These calculated values have been blurred a little, so none is exact.

Estimated segregation energy E_seg from the In₀.₅Ga₀.₅P interior for the Si-on-Ga or Si-on-In substitutional defect at the interface of In₀.₅Ga₀.₅P on (001) GaAs (1.56×10¹⁴ per cm²) (approximate HSE06): about 0.1 eV.
When vacancy-mediated nitrogen diffusion on the oxygen sublattice in hexagonal lanthanum(III) oxide (P3̄m1, singly negative) (remark: At the highest saddle the closed shell isn't the lowest electronic state) is treated with approximate r2SCAN, the upper-bound estimate of the three-dimensional migration energy barrier is 1.81 eV.
Question: For the vacancy-lanthanum pair (V_O–La_Zr) in zircon-type ZrSiO₄, what is the binding energy of the complex (neutral pair from neutral constituents, energy cost of separating the pair) in approximate HSE06? Answer: 3.2 eV.
The approximate r2SCAN result for the per-defect segregation energy of a Σ19 grain boundary on the (331) plane of iridium with oxygen in interstitial hole 1 is -1.69 eV.
The approximate PBE0 value of the binding energy of the complex ((La_Hf–Ti_Hf)²⁺ formed from La_Hf⁺ + Ti_Hf⁺, energy cost of separating the pair) for La on Hf's site next to Ti on Hf's site in HfSiO4 (I41/amd) is about 0.4 eV.
Within approximate r2SCAN+rVV10 with HSE06 band edges, the conduction band offset of Pb₂ZrTiO₆ with respect to Si for I4mm Pb₂ZrTiO₆(100) [perovskite (110)]/Fd3̄m Si(100) comes to -0.1 eV.
We consider titanium hopping between interstitial positions in MgO (magnesia) (doubly positive, unpaired electrons: 2) (remark: In r2SCAN a form with the displaced host atom further from the guest, or the host further rearranged, lies up to 0.2 eV below the lowest compact form), for which the approximate HSE06 barrier to long-range migration in three dimensions is about 0.70 eV.
Entry for C_Si in the film at the a-Ti₀.₅₀Si₀.₅₀/Si interface (sample 4, site 1, neighbors: 1 Ti, 3 Si): approximate HSE06 + SOC shift in the Schottky barrier for electrons = about 0.04 eV.
Applied to tin hopping between interstitial positions in GaN (gallium(III) nitride) (doubly positive), approximate r2SCAN gives the upper-bound estimate of the three-dimensional migration energy barrier as about 2.6 eV.
Applied to the vacancy-nitrogen pair (V_In–N_O) in InGaZnO₄ (IGZO) (P2/m, an ordered alloy) (remark: N_O–v_In(+2) may not be converged), approximate HSE06 gives the (+/2+) CTL above the VBM as about 2.2 eV.
Within approximate HSE06, the binding energy of the complex (neutral pair from neutral constituents, energy cost of separating the pair) for As on N's site next to As on N's site in wurtzite GaN (P63mc) comes to 0.14 eV.
With the approximate HSE06 + SOC functional, the valence band offset of MgS₀.₂₅Se₀.₁₈₇₅Te₀.₅₆₂₅ with respect to ZnTe for the MgS₀.₂₅Se₀.₁₈₇₅Te₀.₅₆₂₅/ZnTe heterojunction, (001) orientation, at the in-plane lattice constant of ZnTe works out to about -0.69 eV.
In the case of monolayer WTeS stacked on monolayer PtS₂, the conduction band offset of WTeS with respect to PtS₂ from approximate r2SCAN+rVV10 with HSE06 band edges is 0.2 eV.
The approximate r2SCAN with HSE06 band edges data give the n-type SBH for Pt2Si on InAlP2(110) (remark: this method failed a lab check: a barrier's change between two contacts on one III–V crystal; this method failed a lab check: a barrier's change between two nitrides or other such compounds on Si or Ge) as 1.20 eV.
If approximate HSE06 is used for Al migration by the vacancy mechanism in TiO2 (I41/amd, anatase, on Ti's site, paired with a vacancy of Ti, charge -5) (remark: The guest and the vacancy have formal charges of one sign, so they may repel, and be kept together only by the definition), the resulting highest saddle-point energy for solute jumps is 2.5 eV.
The approximate PBE0 number for the binding energy of the complex ((Al_Hf–La_Zr)²⁻ formed from Al_Hf⁻ + La_Zr⁻, energy cost of separating the pair) of the lanthanum-aluminum pair (La_Zr–Al_Hf) in HfZrO₄ (HZO) (Pc, an ordered alloy) (remark: Al_Hf–La_Zr can rearrange into a lower defect) is 0.15 eV.
